ML estimates for possibly hypothetical materials

| Formula | Symmetry | Functional | Remark | Result |
|---|---|---|---|---|
| Hf3MoN6 | #146 | ML-r²SCAN+rVV10 | without LO-TO splitting | highest zone-center phonon frequency 802 cm⁻¹ |
| amorphous Sb51Ta49 oxynitride with 8% N | - | ML-HSE | a learned potential made the glass | predicted gap with tail states 3.6 eV |